Surrogate-model predictions

With surrogate HSE06, we obtain for B on Si's site next to S on N's site in Si2N2O [Cmc21] (remark: shallow levels aren't counted) a transition level below conduction band (+1/0) of 6.39 eV.
Calculations on Ga_Ge-P_Ge in hexagonal germania with surrogate HSE06 (remark: shallow levels aren't counted) yield a transition level below conduction band (+1/0) of 4.75 eV.
Calculations on C_Zn-Cl_O in zinc oxide with surrogate HSE06 (remark: shallow levels aren't counted) yield a transition level below conduction band (+3/+1) of 1.05 eV.
Calculations on Au_Si-Au_Si in silicon with ML-HSE06 (remark: shallow levels aren't counted) yield a transition level below conduction band (+1/0) of 1.07 eV.
Calculations on Cd_Al-Ge_Al in alpha-aluminum oxide with ML-HSE06 (remark: shallow levels aren't counted) yield a transition level below conduction band (-2/-4) of 0.04 eV.
Calculations on Si_C-Cu_i in diamond (carbon) with surrogate HSE06 (remark: shallow levels aren't counted) yield a transition level below conduction band (+1/0) of 1.95 eV.
With ML-HSE06, we obtain for Y_Hf-Hf_i in monoclinic hafnia (remark: shallow levels aren't counted) a transition level below conduction band (+3/+2) of 2.01 eV.
With ML-predicted HSE06, we obtain for As_O-Nb_Ti in rutile titanium dioxide (remark: shallow levels aren't counted) a transition level below conduction band (0/-1) of 0.16 eV.